Estimates, from a fitted model

For each compound: ML-estimated band gap [eV]; ML-estimated thermal conductivity [W/m·K]
Zn₀.₁₉Cd₀.₈₁S [P6₃mc] 2.6 5.4
Cd2TeO [P63mc] 1.1 1.73
Tb₁.₆Dy₀.₄W₃O₁₂ 3.9 2.01
Rb₂.₄Cs₀.₆GdCl₆ 5.8 0.83
YV₀.₅N₀.₅O₄ 3.4 3.88
RuMn₀.₆Ca₀.₄O₃ 0.37 3.70
NdZnAsS 1.4 2.02
Ge₁.₃W₀.₇Se₄ 1.1 2.37
BaAl₂GeSe₆ 2.5 0.69
Sr2CaBN3 2.3 3.40
Nd₀.₇Tm₀.₃AgS₂ 2.1 0.69
Pr₀.₆Nd₀.₄CuMo₂O₈ 1.9 1.81
HfO₁.₉₄S₀.₀₆ 5.4 5.9
CrV₄Se₈ 0.23 1.94
Al₀.₉₄Hf₀.₀₆N 5.6 17.3
CeOSe 1.6 2.93
O₂TeSeSCl₂ 2.7 1.04
Gd₁.₈₃Sc₂.₁₇S₆ 2.0 1.51
Rb₁.₉₆Cs₀.₀₄CeCl₆ 2.9 0.98
CrRbS₂ 1.8 2.29
Ca3B6H2O13 6.8 3.16
NaZn2GaO4 3.6 8.7
AlH₇O₈S 7.6 1.68
RbSm₀.₀₅Gd₀.₉₅S₂ 3.7 1.94